| Crystal | Functional | Remark | Work of separation [J/m^2] |
|---|---|---|---|
| Ni(001) on TiSi2(111) (C49 structure) | ML-r²SCAN+rVV10 | this method failed a lab check | 4.3 |
| Pt3Sn(111) coating on corundum-structured Al2O3(11−20) | ML-r²SCAN+rVV10 | this method failed a lab check | 1.1 |
| Pb(111) coating on Ta3N5(110) | ML-r²SCAN+rVV10 | this method failed a lab check | 0.7 |
| Ni(111) coating on IrO2(100) | ML-r²SCAN+rVV10 | this method failed a lab check | 3.1 |
| Ga(010) coating on V-terminated V3Si(001) | ML-r²SCAN+rVV10 | this method failed a lab check | 3.1 |
| Au(111) coating on SrO(001) | ML-r²SCAN+rVV10 | this method failed a lab check | 0.8 |
| Sn(100) coating on CoSi2(111) | ML-r²SCAN+rVV10 | this method failed a lab check | 1.7 |
| Sn(100) coating on SrF2(110) | ML-r²SCAN+rVV10 | this method failed a lab check | 0.3 |